ML estimates for real and hypothetical materials (not first-principles results).

Crystal & Symmetry & System & Method & Work function [eV] \\
\hline
tetragonal Al3AgPd2 & P4/mmm & (111)-oriented surface & ML-r²SCAN & 4.51 \\